{"compound": "a-Ca0.61Si0.39Ox", "method": "ML-r²SCAN", "remark": "a learned potential made the glass", "static dielectric constant": 10.0}